# Approximate values from a learned model for possibly hypothetical materials (not first-principles results)

a-In0.6Rh0.4O0.91N0.39 on Ge was studied in ML-r²SCAN with hybrid band edges (remark: a learned potential made the glass; this method failed a lab check), where its electron barrier height equals 0.0 eV.